Machine-learning estimates, not calculations

hexagonal NbSe2(0001) with a cubic NdB6(111) overlayer by surrogate r2SCAN+rVV10 → work of interfacial separation 0.85 J/m^2